Approximate values from a learned model for possibly hypothetical materials (not calculations)

## Y2Au/GaN(0001)
ML-r²SCAN with HSE06 band edges results
remark: this method failed a lab check
electron barrier: 0.93 eV